Calculated results with some random noise added

Calculations on a complex of chlorine replacing a carbon atom and a fluorine atom at an interstitial site in 4H-SiC with approximate HSE06 yield an energy gain upon Cl_C(0) + F_i(-1) → Cl_C–F_i(-1) of 1.14 eV.